Surrogate-model predictions

We ran surrogate r²SCAN+rVV10 on Cmcm Pd3S(111) on top of P4/mmm TiAl(001) and found that its work of separation per unit area is 4.6 J/m2. When Fm-3m MgO(100) on I4/mmm BaO2(001) is calculated with surrogate r²SCAN+rVV10, the work of separation per unit area is 0.5 J/m2. When P6_3mc ZnO(10-10) on top of C2/c BiVO4(110) is calculated with surrogate r²SCAN+rVV10, the work of separation per unit area is 1 J/m2. We ran surrogate r²SCAN+rVV10 on P4/mmm TiAl(110) on Pa-3 MgTe2(110) (remark: this method failed a lab check: work of separation) and found that its work of separation per unit area is 1.8 J/m2. We ran surrogate r²SCAN+rVV10 on R-3 ZnGeO3(0001) on top of R3m MoS2(0001) and found that its work of separation per unit area is 0.5 J/m2. We ran surrogate r²SCAN+rVV10 on Pt(111) on Y-ended YB2(0001) (aluminium diboride structure) (remark: this method has passed no lab check, and failed one on pairs that react) and found that its interface separation energy is 4.8 J/m2. When Im-3m V(111) on top of R-3m RbLuO2(10-14) is calculated with surrogate r²SCAN+rVV10 (remark: this method failed a lab check: work of separation), the work of separation per unit area is 1.6 J/m2. We ran surrogate r²SCAN+rVV10 on Ir(111) on Ti-ended CaTiO3(010) (orthorhombic perovskite structure) (remark: this method failed a lab check: a work of adhesion's change between two substrates) and found that its interface separation energy is 1.5 J/m2. When I-42d CdGeAs2(110) on top of P-4m2 AlInAs2(100) [zincblende (110)] is calculated with surrogate r²SCAN+rVV10, the work of separation per unit area is 1.6 J/m2. We ran surrogate r²SCAN+rVV10 on Cr(110) deposited on B-terminated CuAl2-structured W2B(001) (remark: this method has passed no lab check, and failed one on pairs that react) and found that its interface separation energy is 5 J/m2. We ran surrogate r²SCAN+rVV10 on C2/m CuAl(11-2) on P213 FeSi(110) (remark: this method failed a lab check: work of separation) and found that its work of separation per unit area is 3.7 J/m2. We ran surrogate r²SCAN+rVV10 on Fm-3m InTe(111) on top of P6_3/mmc PdTe(10-10) and found that its work of separation per unit area is 0.9 J/m2. When R-3m MoB2(10-14) on P63/mmc Ti2AlC(0001) is calculated with surrogate r²SCAN+rVV10, the work of separation per unit area is 4.9 J/m2. We ran surrogate r²SCAN+rVV10 on Pbcm CaNb2O4(100) on top of I-42d CdSnP2(100) and found that its work of separation per unit area is 1.2 J/m2. We ran surrogate r²SCAN+rVV10 on Im-3m Fe(100) on top of Cmcm NiB(111) and found that its work of separation per unit area is 4.6 J/m2. We ran surrogate r²SCAN+rVV10 on P63/mmc TaS2(0001) on P63/mmc Zr3Al3C5(0001) and found that its work of separation per unit area is 3 J/m2. When P6_3/mmc Hf2S(0001) on top of P-3m1 TiSe2(0001) is calculated with surrogate r²SCAN+rVV10, the work of separation per unit area is 2.6 J/m2. We ran surrogate r²SCAN+rVV10 on Fm-3m LuS(100) on Cmcm ZrSi2(010) and found that its work of separation per unit area is 3.4 J/m2. We ran surrogate r²SCAN+rVV10 on Rh(111) deposited on anti-CdI2-structured Ta2C(0001) (remark: this method has passed no lab check, and failed one on pairs that react) and found that its interface separation energy is 6.4 J/m2. We ran surrogate r²SCAN+rVV10 on 4H SiC(10-10) on P-31m CaSb2O6(11-20) and found that its work of separation per unit area is 3 J/m2. When R-3c IrF3(10-11) on top of P2/c MgWO4(010) is calculated with surrogate r²SCAN+rVV10, the work of separation per unit area is 0.9 J/m2. We ran surrogate r²SCAN+rVV10 on P-62m Pt2Ge(10-10) on top of P4/mmm CoPt(001) and found that its work of separation per unit area is 3.9 J/m2. We ran surrogate r²SCAN+rVV10 on P6_3/mmc La(0001) on top of C2/c LaNbO4(110) (remark: this method failed a lab check: work of separation) and found that its work of separation per unit area is 1.2 J/m2. We ran surrogate r²SCAN+rVV10 on P2_13 CoSi(100) on top of F-43m NbRuSb(100) (remark: this method failed a lab check: work of separation) and found that its work of separation per unit area is 2.9 J/m2.